Estimates, from a fitted model

Columns: ML-estimated lattice thermal conductivity [W/m·K]; ML-estimated bulk modulus [GPa]; ML-estimated thermal conductivity [W/(m K)]
Ga₃Ca₁₅Sb₁₃: 1.11 43 1.33
Ca3GaSb3: 1.29 41 1.48
Ta0.81CoSb0.26N0.74: 7.6 240 7.5
Ca₃.₃Er₀.₇Bi₃: 1.38 42 1.13
Co₀.₈₅Ir₀.₁₅SbZr: 9.9 140 11.5
AgSe: 0.62 41 2.35
Bi₉MnY₃Te₂₅Ge₅: 0.463 37 0.66
AsS3O: 2.13 12 1.95
Mg₂EuAs₂: 4.92 49 4.72
Ag2CdTe4Sn: 0.85 39 1.03
NiSi₀.₉₅Ge₀.₀₅: 7.5 160 52
Ce₀.₇₇₃₅La₀.₁₃₆₅Fe₄Sb₁₁.₉₇: 1.46 90 1.88
WNi₁₁Yb: 6.4 190 16.5
STiRh₂As₂: 7.0 160 4.04
In₂Ba₃N₄: 2.03 70 2.18
CaTiBe₂Sb₂: 6.3 69 3.45
SnLiY (F-43m, no. 216): 4.51 56 3.19
Au₆RuPd: 1.46 170 25.6
La₀.₆₂₃Ce₀.₂₆₇Fe₄Sb₁₂.₀₂: 1.38 90 1.75
BaCd2Bi2: 1.30 37 1.20
ErLiSe₂: 2.37 45 2.33
Cs₅SbS₄: 0.438 14 0.50
Bi₂TiMgK₂: 1.30 25 1.52
Ni₃P₂: 3.72 180 20.2
SnCd₂S₄: 2.07 49 1.44
RbCuS₂: 1.30 22 1.21
Cd₆Eu₁₁Sb₁₂: 0.54 41 0.94
Ga₀.₉₂Sb₁.₀₈Se₀.₀₃: 9.0 56 9.0
Ba₀.₉₇Sr₀.₀₃TiO₃: 4.48 120 3.99
WS1.58Se0.42: 62 57 55
Sm₃Sb₅Pt: 1.65 80 7.9
Bi₂Mg₂Sr: 4.03 36 3.82